Neural-network predictions:

Compound	Symmetry	Case	Method	Remark	Result
CaAuP	P63/mmc	-	ML-r2SCAN	-	plasma frequency ω<sub>p</sub> 1.29 eV
orthorhombic Mg<sub>2</sub>Ga<sub>4</sub>Si<sub>5</sub>Se<sub>9</sub>O<sub>9</sub>	No. 66	Ga-on-Si antisite defect	ML-DD-RSH-CAM	further charges may be stable	(0/1-) thermodynamic transition level above the valence band edge 1.33 eV